Surrogate-model predictions

ML-r²SCAN+rVV10 gives LaMg₃(111) [Fm3̄m] covered by Ti₂AlN(0001) [P6₃/mmc] a work of separation of 2.8 J/m². ML-r²SCAN+rVV10 predicts that Ba₅Sb₄(201) [Cmce] covered by Cu(110) [Fm3̄m] (remark: this method failed a lab check: work of separation) has a work of separation of 1.7 J/m². ML-r²SCAN+rVV10 gives ZnSnAs₂(110) [I4̄2d] covered by CuInSe₂(110) [I4̄2d] a work of separation of 1.3 J/m². ML-r²SCAN+rVV10 gives Bi₂OS₂(001) [P4/nmm] covered by VTc(110) [Pm3̄m] (remark: this method failed a lab check: work of separation) a work of separation of 2.6 J/m².